Surrogate-model predictions for known or invented materials (not calculations).

Compound  Method  Remark  Electron barrier [eV]
Ni on F-terminated diamond(110)  ML-r²SCAN with HSE06 band edges  this method failed a lab check  1.15
Ga2AsSb (001) covered by VPd3  ML-r²SCAN with HSE06 band edges  this method failed a lab check  0.20
Cd2SeTe (001) covered by Ti2Ga  ML-r²SCAN with HSE06 band edges  this method failed a lab check  -0.05
ZnO (0001) covered by V3Si  ML-r²SCAN with HSE06 band edges  this method failed a lab check  -0.65
ZrGe2 on O-terminated diamond(001)  ML-r²SCAN with HSE06 band edges  this method failed a lab check  3.33
AlAs (001) covered by LaRh3  ML-r²SCAN with HSE06 band edges  this method failed a lab check  0.72
HfSi on diamond(001)  ML-r²SCAN with HSE06 band edges  this method failed a lab check  3.96
AlGaN2 (10-10) covered by HfPd3  ML-r²SCAN with HSE06 band edges  this method failed a lab check  1.83